All results below come from a machine-learned surrogate that estimates what the named method would give; none is a calculation or measurement. Some random noise has been added.

The table lists the ML-estimated r²SCAN segregation energy (dopant energy at the best interface site minus that inside the semiconductor) for substitutional Zn in the interfacial region of VGe$_2$/Si (110) (remark: an idealized interface) as about -1.9 eV.
In this work, the interfacial segregation energy for Sb occupying one Si site sitting between the amorphous La$_2$O$_3$ film and the Si (001) surface (remark: an idealized interface; a learned potential made the glass) at the ML-estimated r²SCAN level is -0.3 eV.
Going by ML-estimated r²SCAN, the segregation energy (energy change on moving the dopant from inside the semiconductor to its most stable interface site) for the PdGe (MnP type)/Si (111) heterointerface hosting a single H interstitial (remark: an idealized interface) should be -0.7 eV.
For the interface segregation energy (referenced to the dopant inside the semiconductor, negative if the best interface site attracts it) for the Hf interstitial located at the Si (110)/Ga (α-gallium) boundary (remark: an idealized interface), the ML-estimated r²SCAN value is -3.03 eV.
